# Approximate values from a learned model for possibly hypothetical materials

We ran ML-hybrid DFT (HSE06) on Mg6H6IBr2Cl3 in P4mm and found that its predicted electronic band gap Eg with SOC included is 4.71 eV.